ML estimates for known or invented materials (not calculations).

Q: What does ML-r²SCAN+rVV10 give for amorphous B47Fe27Al16Ge10 oxide (remark: a learned potential made the glass)?
A: The mass density is 3.10 g/cm3.